Ga1 Si1 Ta1 (I4/mmm, tetragonal) by ML-HSE06 -> predicted VBM–CBM gap 0.00 eV
Al6 C6 Ca2 Eu1 (Pnma, orthorhombic) by ML-HSE06 -> predicted VBM–CBM gap 0.82 eV
C₁₂H₂₄S₂O₂ (Cccm, orthorhombic) by ML-HSE06 -> predicted VBM–CBM gap 5.42 eV
F6 Na1 Ti1 Tl1 (P312, trigonal) by ML-DD-r2SCANH with spin-orbit coupling -> predicted VBM–CBM gap 7.28 eV
S1 Si1 Te1 (P2₁, monoclinic) by ML-HSE06 -> predicted VBM–CBM gap 2.58 eV
copper antimony diselenide (CuSbSe₂) (P3m1, trigonal) by ML-HSE06 -> predicted VBM–CBM gap 0.98 eV
As2 Hf1 O6 Sn1 (R-3, rhombohedral) by ML-HSE06 -> predicted VBM–CBM gap 3.75 eV
In1 Se3 Y1 (Cm, monoclinic) by ML-GW (G0W0@r2SCAN) -> predicted VBM–CBM gap 2.18 eV